1. Ge(110)–V₂AlC interface: ML-r²SCAN with HSE06 band edges (remark: this method failed a lab check) Schottky barrier Φ_n 0.44 eV
2. diamond(111)–La₂Sb interface: ML-r²SCAN with HSE06 band edges (remark: this method failed a lab check) Schottky barrier Φ_n 3.90 eV
3. AlGaN₂(0001)–HfSi₂ interface: ML-r²SCAN with HSE06 band edges (remark: this method failed a lab check) Schottky barrier Φ_n 0.94 eV
4. 4H-SiC(0001̄)–Hf₃Ge₂ interface: ML-r²SCAN with HSE06 band edges (remark: this method failed a lab check) Schottky barrier Φ_n 1.19 eV
5. Zr3Co on SiGe(001): ML-r²SCAN with HSE06 band edges (remark: this method failed a lab check) Schottky barrier Φ_n 0.45 eV
6. O-terminated diamond(110)–Nb₃Sb interface: ML-r²SCAN with HSE06 band edges (remark: this method failed a lab check) Schottky barrier Φ_n 3.57 eV
7. H-terminated diamond(100)–YTe interface: ML-r²SCAN with HSE06 band edges (remark: this method failed a lab check) Schottky barrier Φ_n 4.46 eV
8. AlGaN₂(0001̄)–Nb₃Au interface: ML-r²SCAN with HSE06 band edges (remark: this method failed a lab check) Schottky barrier Φ_n 1.80 eV
9. 6H-SiC(0001)–NbRh interface: ML-r²SCAN with HSE06 band edges (remark: this method failed a lab check) Schottky barrier Φ_n 0.93 eV
10. Ge(110)–ZrMo₂ interface: ML-r²SCAN with HSE06 band edges (remark: this method failed a lab check) Schottky barrier Φ_n 0.50 eV
11. ZnO(0001)–Ta₂Co interface: ML-r²SCAN with HSE06 band edges (remark: this method failed a lab check) Schottky barrier Φ_n -0.77 eV
12. 3C-SiC(100)–LaCu₂ interface: ML-r²SCAN with HSE06 band edges (remark: this method failed a lab check) Schottky barrier Φ_n 0.50 eV
13. β-Ga₂O₃(001)–NbO interface: ML-r²SCAN with HSE06 band edges (remark: this method failed a lab check) Schottky barrier Φ_n 0.16 eV
14. ZnO(0001)–TaGe₂ interface: ML-r²SCAN with HSE06 band edges (remark: this method failed a lab check) Schottky barrier Φ_n -0.63 eV
15. Er5Si3 on GaN(000-1): ML-r²SCAN with HSE06 band edges (remark: this method failed a lab check; 4f levels left out) Schottky barrier Φ_n 0.54 eV
16. ZnO(0001)–Ni₂Si interface: ML-r²SCAN with HSE06 band edges (remark: this method failed a lab check) Schottky barrier Φ_n -0.69 eV
17. HfSi2 on c-BN(001): ML-r²SCAN with HSE06 band edges (remark: this method failed a lab check) Schottky barrier Φ_n 3.22 eV
18. SiGe(100)–HfAl₃ interface: ML-r²SCAN with HSE06 band edges (remark: this method failed a lab check) Schottky barrier Φ_n 0.49 eV
19. AlGaN₂(0001)–Yb₃Ge₅ interface: ML-r²SCAN with HSE06 band edges (remark: this method failed a lab check) Schottky barrier Φ_n 1.62 eV
20. Hf5Ga3 on ZnTe(001): ML-r²SCAN with HSE06 band edges (remark: this method failed a lab check) Schottky barrier Φ_n 1.26 eV
21. diamond(111)–PtSn₂ interface: ML-r²SCAN with HSE06 band edges (remark: this method failed a lab check) Schottky barrier Φ_n 4.14 eV
22. AlN(0001)–VIr interface: ML-r²SCAN with HSE06 band edges (remark: this method failed a lab check) Schottky barrier Φ_n 3.17 eV
23. Cr on Si(001): ML-r²SCAN with HSE06 band edges (remark: this method failed a lab check) Schottky barrier Φ_n 0.54 eV
24. BAs(110)–HfNi₂Ga interface: ML-r²SCAN with HSE06 band edges (remark: this method failed a lab check) Schottky barrier Φ_n 1.60 eV